formula, symmetry, functional, imaginary part of the interband dielectric function at 5 eV
SrNiSn2, "R-3m, rhombohedral", ML-r2SCAN meta-GGA, 7.78
Sc11ZnInCo5Ni3Ir2, "P-4m2, tetragonal", ML-r2SCAN meta-GGA, 10.5
Au3Mn2Sn, Immm, ML-r2SCAN meta-GGA, 5.81
SrAgAl2Ga2, "P-3m1, trigonal", ML-r2SCAN meta-GGA, 4.49
Si4Tc3Mo8Ru, "Pmma, orthorhombic", ML-r2SCAN meta-GGA, 14.0
CrHg, "P4/mmm, tetragonal", ML-r2SCAN meta-GGA, 6.80
La2MgInGe4, "Immm, orthorhombic", ML-r2SCAN meta-GGA, 7.92
ZnV6O8, "P-3, trigonal", ML-r2SCAN meta-GGA, 3.16
Ca2Cu3Ga2, "C2/m, monoclinic", ML-r2SCAN meta-GGA, 5.26
Al2Rh4InSn, "P4/mmm, tetragonal", ML-r2SCAN meta-GGA, 6.84
Ca2PtGe3, "P6/mmm, hexagonal", ML-r2SCAN meta-GGA, 6.92
Sc2NiBi, P4/mmm, ML-r2SCAN meta-GGA, 9.2
Ca2AsBiMo, "P21/m, monoclinic", ML-r²SCAN+rVV10, 8.16
ordered Ba0.5Sr0.5In2, "P-6m2, hexagonal", ML-r2SCAN meta-GGA, 3.79
IrCuGe4, "I4/mcm, tetragonal", ML-r2SCAN meta-GGA, 13.0
Ba2Zn3Sn5, "P-4m2, tetragonal", ML-r2SCAN meta-GGA, 5.07
Ba6AgZn5, "Cmmm, orthorhombic", ML-r2SCAN meta-GGA, 3.42
Sr2PtSn2, C2/m, ML-r2SCAN meta-GGA, 5.74
La3VCu9Pt6W3, "R-3m, rhombohedral", ML-r2SCAN meta-GGA, 8.19
Ba2PdGa3Sn4, "Pnnm, orthorhombic", ML-r2SCAN meta-GGA, 5.82
Mg4Pd2InGa, P-6m2, ML-r2SCAN meta-GGA, 4.65
Pa2LiAs2, "C2/m, monoclinic", ML-r²SCAN+rVV10, 10.7
Ti4Al3In6Pt3, "Pmmm, orthorhombic", ML-r2SCAN meta-GGA, 12.2
Th3PaC4, R-3m, ML-r2SCAN meta-GGA, 9.4
FeNiP8, "P-31c, trigonal", ML-r2SCAN meta-GGA, 16.1
Y2Au3In6, "P-62m, hexagonal", ML-r2SCAN meta-GGA, 4.71
La3Au2Ir7, "R-3m, rhombohedral", ML-r2SCAN meta-GGA, 8.5
Y4ZnGe6Rh10, "P-4m2, tetragonal", ML-r2SCAN meta-GGA, 7.28
Nd2PdGa, "P21/m, monoclinic", ML-r2SCAN meta-GGA, 7.38
La2Ti4In3Ag5, "P-4m2, tetragonal", ML-r2SCAN meta-GGA, 7.18
Mg2PtBi5, "Cmcm, orthorhombic", ML-r²SCAN+rVV10, 5.51
Zn2Ge, "P4/nmm, tetragonal", ML-r2SCAN meta-GGA, 4.38